ML-r²SCAN+U gives SrMgCoF6 (space group C2/c, No. 15) (remark: without LO-TO splitting) a highest-frequency Γ mode without LO–TO splitting of 501 cm-1. ML-HSE predicts that chlorine-site oxygen in AlICl6 (space group P21, No. 4) (remark: further charges may be stable) has a charge-state transition level (+/0) referenced to the VBM of 0.7 eV. ML-r²SCAN with HSE06 band edges predicts that V on CdSe(10-10) (remark: this method failed a lab check) has an Ec − EF at the interface of -0.3 eV. ML-GGA-PBEsol predicts that the (10-11) surface of ZrZnIn (space group P63/mmc) has a WF of 4.1 eV.